Estimates from a network trained on simulations for materials that may not exist.

We ran ML-HSE06 with spin–orbit coupling on the Al$_{0.875}$Ga$_{0.125}$As$_{0.0625}$P$_{0.9375}$/AlAsP (P content 25%) heterojunction, pseudomorphic on GaAs(001) (remark: this method failed a lab check) and found that its E$_v$(Al$_{0.875}$Ga$_{0.125}$As$_{0.0625}$P$_{0.9375}$) - E$_v$(AlAs$_{0.75}$P$_{0.25}$) is -0.1 eV.
We ran an ML model of a learned potential on amorphous scandium lanthanum silicon oxynitride (Sc$_{0.54}$La$_{0.25}$Si$_{0.21}$O$_{1.051}$N$_{0.369}$) and found that its specific mass is 4.5 g/cc.
When Fm-3m TiN(100) on Pm-3m BaZrO3(110) is calculated with ML-r2SCAN+rVV10 with HSE06 band edges (remark: this method failed a lab check), the n-type Schottky barrier is 0.4 eV.
We ran ML-HSE06 on the (21-1) IrSr$_3$LiO$_6$ surface in C2/c (from the bulk band edges) and found that its E$_{vac}$ − E$_{VBM}$ is 3.6 eV.
When the (30-31) surface of Li2BaPb3 in P6/mmm is calculated with ML-r2SCAN, the workfunction is 3.3 eV.
We ran ML-r2SCAN on AlAg$_3$Ca$_4$ in Pmm2 and found that its bulk modulus B is 37 GPa.
We ran ML-r2SCAN on NaXeF$_7$ in P2$_1$3 (remark: without LO-TO splitting) and found that its highest optical phonon frequency at Γ is 579 1/cm.
We ran ML-r2SCAN on PdCa$_6$Sr$_2$ in Fm-3m and found that its formation energy is -0.2 eV atom⁻¹.